The following values are all machine-learning estimates of the named functional's results, rather than calculations or measurements. Some random noise has been added.

Question: For the Mo interstitial added to a monovacancy with two C substituted in its first shell in Si (Fd-3m), what is the trap binding energy (last interstitial only, all species neutral, positive if trapped) in ML-HSE06? Answer: about 3.62 eV.
Note on the Mn-on-Sr substitution as a nearest neighbour of a vacancy left by a missing Sr atom in SrTiO3 (I4/mcm) (remark: all defects neutral): binding energy with ML-HSE06 is about 2.4 eV.
Density functional theory with ML-HSE06 puts the binding energy (separated minus paired, all defects neutral) for SiGe containing one Co atom in place of a host Si atom and interstitial Fe as nearest neighbours at 1.9 eV.
For a system consisting of the complex formed when a single B interstitial joins a vacancy whose nearest neighbours include four Sn in Si (Fd-3m), the ML-HSE06 neutral-interstitial binding energy is about 4.3 eV.
Evaluating the pair dissociation energy (energy needed to split the neutral pair into isolated neutral defects) for a vacancy left by a missing O atom in rutile SnO2 after capturing the Sc_i defect with ML-HSE06 gives -0.4 eV.
The short answer is that the ML-r2SCAN+rVV10 work of adhesion (energy per area to part the interface into relaxed surfaces, leaving the impurity where the energy is lower) for an overlayer of Bi(0001) on TaN(10-10) (tungsten carbide structure) with Cl at a dose of 1.3e15 cm^-2 at the buried interface (remark: this method has passed no lab check, and failed one on pairs that react) is about 1.5 J/m².
With the ML-HSE06 functional, the pairwise binding energy for H on the Si sublattice as a nearest neighbour of the N-on-Si substitution in SiGe (remark: all defects neutral) works out to 0.9 eV.
Based on ML-HSE06, the total vacancy-dopant binding energy for the dopant-decorated vacancy SiMg2V in germanium (remark: all defects neutral) is estimated at 3.0 eV.
Next is Be on a host lattice site at the junction of Cu (fcc) and Ge(110) (remark: an idealized interface), where ML-r2SCAN puts the bulk-to-interface transfer energy (dopant energy at the best interface site minus that in the semiconductor) at -0.5 eV.
In the ML-r2SCAN description of Bi at a site normally held by Si at an interface site in the amorphous Ho2Si2O7/Si(001) stack (remark: an idealized interface; a learned potential made the glass), the energy of segregation (dopant at the optimal interface site minus dopant in the semiconductor) is -0.3 eV.
If ML-HSE06 is used for a defect pair in bixbyite In2O3 with the C_i defect next to an interstitial Ru atom, the resulting binding energy (cost of moving the two defects far apart, all species neutral) is 1.30 eV.
Using ML-HSE06, we find that the pair binding energy for the first-neighbour pair formed by the Al interstitial and one Ga atom in place of a host Ca atom in fluorite CaF2 (remark: all defects neutral) is 2.4 eV.
For a system consisting of an extra Ti atom between lattice sites at the interface of Si(001) with an overlayer of ZrOs (remark: an idealized interface), the ML-r2SCAN energy of segregation (dopant at the optimal interface site minus dopant in the semiconductor) is about -1.4 eV.
Method: ML-HSE06; property: pair binding energy (neutral charge states, negative if unbound); structure: substitutional Be on the Ge site immediately neighbouring Hf on the Si sublattice in SiGe; value: 1.24 eV.
